Machine-learning estimates, not calculations

At the ML-estimated HSE level, Fᵢ–Va(Si) in low quartz (SiO₂) shows a binding energy Eb (positive if bound) for (Va(Si)-Fᵢ)• formed from Va(Si)× + Fᵢ• of 2.89 eV. At the ML-HSE level, Naᵢ–Bi(C) in 4H-SiC (P6₃mc, #186) (remark: shallow levels aren't counted) shows a (2+/0) CTL above the VBM of 2.11 eV. At the ML-estimated r²SCAN level, diffusion of the Ta(Ga)-Va(Ga) complex in Ga₂O₃ (C2/m, #12) (β-phase, -1 charge state) shows a migration barrier of 2.69 eV. According to estimated HSE, Va(In)–I(P) in zinc blende InP (F4̄3m, #216) has a binding energy Eb (positive if bound) for (I(P)-Va(In))• formed from I(P)•• + Va(In)′ of 1.78 eV.